NaCa2Lu2AsSe2S2 (101) surface (C2/m) / ML-r²SCAN+rVV10 / surface energy per unit area 0.67 J m⁻²
junction between Ge and Si0.75Ge0.125Sn0.125, coherently strained to (110)-oriented Ge / ML-HSE06+SOC (remark: this method failed a lab check) / valence band lineup (Ge measured from Si0.75Ge0.125Sn0.125) 0.36 eV